Neural-network predictions for materials that may not exist:

With ML-DFT (r2SCAN), we obtain for triclinic Ba₃Co₂BiSbO₁₀ in No. 1 a hole mass of 5 m_e. Calculations on a dilute Cu solute in Ga in P63/mmc with ML-DFT (r2SCAN) yield a heat of solution from its element of 0.3 eV. With ML-hybrid DFT (HSE06), we obtain for the point defect Al_Ag in tetragonal AgAlSe₂ in No. 122 (remark: further charges may be stable) a transition level above valence band (+1/0) of 1.8 eV. Calculations on triclinic Pb₇Sb₂F₂₀ in No. 2 with ML-r2SCAN+rVV10 (remark: without LO-TO splitting) yield a top optical phonon of 530 cm-1. Calculations on rhombohedral Li₃Cd₂₀AsSe₂₄ in No. 146 with ML-hybrid DFT (HSE06) yield an estimated band gap of 1.0 eV. Calculations on a-As₄₆Sb₁₀Te₄₄ with ML-r2SCAN+D3 (remark: a learned potential made the glass) yield an estimated gap without tail states of 1.0 eV. With ML-hybrid DFT (HSE06), we obtain for Pr3Sb5O12 in I-43m an electronic permittivity of 4.3. With ML-DFT (r2SCAN), we obtain for tetragonal NaAlSe₂ in No. 140 (remark: without LO-TO splitting) a top optical phonon of 413 cm-1. With an ML model of a dielectric-dependent hybrid with spin–orbit coupling, we obtain for a La₀.₅Y₀.₅Al₀.₂₅Sc₀.₇₅O₃/Ba₀.₅Sr₀.₅Hf₀.₂₅Ti₀.₇₅O₃ heterostructure, coherently strained to (001)-oriented SrSn₀.₅Ti₀.₅O₃ (remark: this method failed a lab check) an electron barrier from the first layer into the second of -2.8 eV. Calculations on amorphous Si56Mg26Hf18 oxide with ML-r2SCAN+rVV10 (remark: a learned potential made the glass) yield a formation energy of -3.1 eV/atom. With ML-DFT (r2SCAN), we obtain for the (100) surface of Mn2Pd5Al in Pbam a work function of 4.3 eV. Calculations on CoPt4Tl2Si8 in I-4m2 with ML-DFT (r2SCAN) yield a phonon-limited resistivity at 300 K of 40 μΩ cm. Calculations on triclinic C₁₀H₂₁NO₇Zn (011) in No. 2 with ML-r2SCAN+rVV10 yield an ionization energy of 5.8 eV. With ML-DFT (r2SCAN), we obtain for amorphous Al77Ta17As6 oxide (remark: a learned potential made the glass) a formation energy of -3.0 eV/atom. Calculations on orthorhombic Ca₂CoB₁₀ in No. 55 with ML-DFT (PBEsol) yield an estimated band gap of 0.0 eV. Calculations on tetragonal V₄Ir₅Zn (212) in No. 123 with ML-DFT (r2SCAN) yield a work function of 4.5 eV.